# Values estimated by a neural network

formula; space group; case; functional; remark; result
Sn2Zn (105); No. 139; -; ML-r²SCAN+rVV10; -; E_vac − EF 4.25 eV
Y3GeBi; No. 129; -; ML-r²SCAN+rVV10; -; predicted bandgap 0.00 eV
AlAsP (P fraction 0.125)/SiGe (Ge fraction 0.5), coherently strained to (001)-oriented Ge; -; -; ML-HSE06 + SOC; this method failed a lab check; valence-band edge of AlAs0.875P0.125 above that of Si0.5Ge0.5 -0.88 eV
glassy 87ZrO2-13WO3 (mol%); -; -; ML-r²SCAN+rVV10; a learned potential made the glass; mass density (ρ) 5.73 g/cm3
Y3B2; No. 164; -; ML-r²SCAN+D4; -; predicted bandgap 0.00 eV
Li4MgS3; Cc; -; ML-HSE06; -; predicted bandgap 4.60 eV
CaSn(H2PO2)6; No. 148; -; ML-r²SCAN+rVV10; -; incompressibility 16.6 GPa
Zr5AgBi3; No. 193; neutral vacant Bi site, Bi-rich; ML-r2SCAN; -; E_form 3.39 eV